{"formula": "amorphous Mg53Y37Si10 oxide", "xc": "ML-HSE06", "remark": "a learned potential made the glass", "estimated bandgap with tail states [eV]": 4.8}
{"formula": "amorphous Si63Ni30Ta7 oxide", "xc": "ML-r2SCAN", "remark": "a learned potential made the glass", "estimated bandgap with tail states [eV]": 3.7}